Output of a DFT surrogate for materials that may not exist (not calculations).

monolayer WSe2 on NiSi2(111); ML-r²SCAN+rVV10 with HSE06 band edges (remark: this method failed a lab check); barrier height ΦBn: 0.9 eV
Ag(111)/single-layer PbI₂; ML-r²SCAN+rVV10 with HSE06 band edges (remark: this method failed a lab check); barrier height ΦBn: -0.3 eV
monolayer WSi2N4 on Cu(110); ML-r²SCAN+rVV10 with HSE06 band edges (remark: this method failed a lab check); barrier height ΦBn: 0.5 eV
HfSiS/single-layer ZrS₂; ML-r²SCAN+rVV10 with HSE06 band edges (remark: this method failed a lab check); barrier height ΦBn: 0.3 eV
Ru(101̄1)/single-layer SnS₂; ML-r²SCAN+rVV10 with HSE06 band edges (remark: this method failed a lab check); barrier height ΦBn: 0.8 eV
Fe(100)/single-layer BiOBr; ML-r²SCAN+rVV10 with HSE06 band edges (remark: this method failed a lab check); barrier height ΦBn: -0.7 eV
monolayer GeS on Zr(0001); ML-r²SCAN+rVV10 with HSE06 band edges (remark: this method failed a lab check); barrier height ΦBn: 1.3 eV
Hf(0001)/single-layer PdSe₂; ML-r²SCAN+rVV10 with HSE06 band edges (remark: this method failed a lab check); barrier height ΦBn: 1.2 eV
Hf(101̄0)/single-layer antimonene; ML-r²SCAN+rVV10 with HSE06 band edges (remark: this method failed a lab check); barrier height ΦBn: 1.2 eV
Ir(111)/single-layer ZrNCl; ML-r²SCAN+rVV10 with HSE06 band edges (remark: this method failed a lab check); barrier height ΦBn: 0.5 eV
Mg(101̄0)/single-layer HfSe₂; ML-r²SCAN+rVV10 with HSE06 band edges (remark: this method failed a lab check); barrier height ΦBn: 0.2 eV
Bi(0001)/single-layer PbI₂; ML-r²SCAN+rVV10 with HSE06 band edges (remark: this method failed a lab check); barrier height ΦBn: -0.1 eV